* ZnPdAl [P-62m]: ML-DFT (r2SCAN) Im ε_inter at ħω = 5 eV 5.83